Machine-learning estimates, not calculations

Formula, Space group, Case, Method, Result
rutile GeO2, -, vacancy-mediated In_Ge (V_Ge partner) in charge state -5, estimated r2SCAN, diffusion barrier 2.52 eV
silicon, -, Br atom at an interstitial site in charge state +3, estimated HSE06, hopping barrier for long-range diffusion 2.02 eV
ZnS, F-43m, "nickel migration by the interstitial mechanism, zinc-blende, charge +2", ML-predicted r2SCAN, migration enthalpy 0.74 eV
4H-SiC, -, +2 state of Cd_Si + V_Si complex, surrogate HSE06, kinetic barrier to long-range diffusion 4.81 eV